Estimated by a model fitted to DFT

Within ML-r²SCAN+rVV10, a film of Co2Si(101) on LaSeF(10-12) (remark: this method failed a lab check: work of separation) is found to have a work of separation of 1.75 J/m². Within ML-r²SCAN+rVV10, P21/c NdSe2(100) on Pbca PdSe2(001) is found to have a work of separation of 0.62 J/m². Within ML-r²SCAN+rVV10, a film of Sc5Si3(0001) on Ti2O(0001) is found to have a work of separation of 3.7 J/m². a film of Hf2Ge(101) on Y2BiO2(103) was studied in ML-r²SCAN+rVV10, where its work of separation equals 1.73 J/m². a film of W5Si3(100) on KI(100) was studied in ML-r²SCAN+rVV10 (remark: this method failed a lab check: work of separation), where its work of separation equals 0.64 J/m². Within ML-r²SCAN+rVV10, Na(110) on an Y2Si2O7(111) (thortveitite type) substrate (remark: this method failed a lab check: a work of adhesion's change between two substrates) is found to have a work of separation of 0.68 J/m². Within ML-r²SCAN+rVV10, a film of TmIn3(100) on Zr(10-10) is found to have a work of separation of 2.91 J/m². a film of YSi(010) on AlB2(0001) was studied in ML-r²SCAN+rVV10, where its work of separation equals 2.66 J/m². Within ML-r²SCAN+rVV10, a film of CrO2(110) on Sr(10-11) is found to have a work of separation of 3.36 J/m². a film of Ti(0001) on ZnGeP2(100) was studied in ML-r²SCAN+rVV10 (remark: this method failed a lab check: work of separation), where its work of separation equals 3.56 J/m². Pnnm Ti2Se(110) on Pm-3m NdCd(110) was studied in ML-r²SCAN+rVV10, where its work of separation equals 2.47 J/m². a film of RuGa2(001) on TbN(100) was studied in ML-r²SCAN+rVV10, where its work of separation equals 1.75 J/m². Pm-3m LaSn3(100) on P4/mmm FeNi(001) was studied in ML-r²SCAN+rVV10, where its work of separation equals 2.69 J/m². I4/mmm TiAl3(112) on Pm-3m LiTl(111) was studied in ML-r²SCAN+rVV10, where its work of separation equals 1.47 J/m². a film of Sr2ZnN2(001) on ZnO(10-10) was studied in ML-r²SCAN+rVV10, where its work of separation equals 1.28 J/m². Within ML-r²SCAN+rVV10, a film of Rh(111) on Sc2S3(001) (remark: this method failed a lab check: work of separation) is found to have a work of separation of 1.8 J/m².